# Output of a DFT surrogate for possibly hypothetical materials (not first-principles results)

At the ML-r2SCANh level, FeIn35As18Sb18 in Pm shows a formation energy from the elements of -0.27 eV/atom. At the ML-r2SCAN level, the C16H14N8S2 (12-1) surface in #14 shows a valence band maximum below the vacuum level of 5.71 eV. According to ML-r2SCAN, melt-quenched amorphous 64.9SnO2-18.6ZnO-13.4GeO2-3.1In2O3 (mol%) (remark: a learned potential made the glass) has a low-frequency dielectric constant of 14.1. According to ML-r2SCAN with HSE06 band edges, an osmium vacancy defect (v_Os) in Os2ZnBa3O9 in #164 (in the growth that favours it most) (remark: further charges may be stable) has a defect formation energy with EF halfway between the VBM and CBM of 2.96 eV. According to ML-r2SCAN, GaCoFeNb in #216 has a predicted band gap of 0.00 eV. At the ML-r2SCAN+D3 level, melt-quenched amorphous S22Ge20Sb10Se48 (remark: a learned potential made the glass) shows an energy of formation (E_form) of -0.20 eV/atom. At the ML model of a dielectric-dependent hybrid + SOC level, BaHf0.75Ge0.25O3/BiAl0.75Ga0.25O3 on LaLuO3(001) (remark: this method failed a lab check) shows a conduction-band edge of BiAl0.75Ga0.25O3 above that of BaHf0.75Ge0.25O3 of -2.33 eV. At the ML-r2SCAN level, the NbBe–amorphous HfSiO4 interface (remark: a learned potential made the glass; this method failed a lab check) shows a WF_eff of 4.03 eV. At the ML-HSE06 + SOC level, a Hg0.0625Zn0.375Cd0.5625S0.1875Se0.8125/CdS heterostructure (substrate: GaSb(110)) (remark: this method failed a lab check) shows a valence-band edge of Hg0.0625Zn0.375Cd0.5625S0.1875Se0.8125 above that of CdS of 0.46 eV. At the ML-r2SCAN level, melt-quenched amorphous 88.8HfO2-7Y2O3-4.3ZrO2 (mol%) (remark: a learned potential made the glass) shows a low-frequency dielectric constant of 19.5. According to ML-r2SCAN+rVV10, melt-quenched amorphous 56.1SnO2-23.7Al2O3-20.1In2O3 (mol%) (remark: a learned potential made the glass) has a mass density (ρ) of 5.78 g/cm³. According to ML-HSE06 with spin-orbit coupling where it matters, averaged at 300 K, over all directions, C4N4Te in #19 has a direction-averaged hole mass from HSE06 of 2.39 m0. According to ML-r2SCAN+rVV10, face-centered cubic Al(110) covered by rhombohedral LiRhO2(0001), fit 4 (remark: this method failed a lab check) has a work of separation of 1.49 J/m^2. According to ML-RPBE, the Ta3Te4 (10-11) surface in #148 has a DFT-RPBE CH3 adsorption energy of 0.57 eV. According to ML-HSE06 + SOC, an In0.6875Al0.3125As/Cd0.1875Mg0.8125S heterostructure (substrate: GaP0.625Sb0.375(001)) (remark: this method failed a lab check) has a valence-band edge of In0.6875Al0.3125As above that of Cd0.1875Mg0.8125S of 2.28 eV. At the ML-r2SCAN+rVV10 with HSE06 band edges level, 1L PtSe2 contacted by Au(110) (remark: this method failed a lab check) shows a ΦBn of 0.79 eV. According to ML-r2SCAN+rVV10 with HSE06 band edges, gallium at the indium position (Ga_In) in InAsS4 in #82 (in the growth that favours it most) (remark: further charges may be stable) has a defect formation energy with EF halfway between the VBM and CBM of 0.08 eV. According to ML-r2SCAN with HSE06 band edges, Se vacancy in LiCd2InSe4 in Pmn21 (in the growth that favours it most) (remark: further charges may be stable) has a defect formation energy with EF halfway between the VBM and CBM of 1.39 eV. According to ML-HSE06, CoLa2Si in #160 has a predicted band gap of 0.00 eV. At the ML-r2SCAN+rVV10 level, amorphous Zn78In11Ga11 oxide (remark: a learned potential made the glass) shows a formation energy relative to the pure elements of -1.62 eV/atom. At the ML-r2SCAN level, SnCuPtZn in #119 shows a predicted band gap of 0.00 eV. According to ML-r2SCAN+rVV10, MnMg4Te5 in #82 has a CBM effective mass of 1.47 m0. According to ML-r2SCAN+rVV10, BiGa16As15 in #115 has a modulus of rigidity (G) of 45.3 GPa. According to ML-r2SCAN, Ag4YCa2 in #160 has a formation energy from the elements of -0.23 eV/atom. According to ML-r2SCAN, WZr on amorphous SiO2 (remark: a learned potential made the glass; this method failed a lab check) has a WF_eff of 3.68 eV. According to ML-r2SCAN, the TaLu3O7 (110) surface in #20 has a surface energy σ of 1.15 J/m^2. At the ML-r2SCAN level, the Mg4Ra3O7 (107) surface in #71 (from the bulk band edges) shows a valence band maximum below the vacuum level of 3.71 eV. According to ML-HSE06, a selenium vacancy defect (v_Se) in ordered Mg0.5Cd0.5Se in #122 (remark: further charges may be stable) has a (+/0) defect level above the top of the valence band of 1.38 eV. At the ML-r2SCAN level, Ga/Mn site exchange in Ga2Mn3 in #127 (charge: 0) shows a total energy change on exchanging the positions of two nearby atoms of 1.14 eV. According to ML-r2SCAN+rVV10, melt-quenched amorphous 27.8Ga2O3-49.6SrO-22.6Al2O3 (mol%) (remark: a learned potential made the glass) has a formation energy relative to the pure elements of -2.78 eV/atom. At the ML-r2SCAN level, In/Pt site exchange in In2PtYb in #63 (charge: 0) shows a total energy change on exchanging the positions of two nearby atoms of 1.44 eV. At the ML-HSE06 level, W4VSe10 in #160 shows a predicted band gap of 0.22 eV.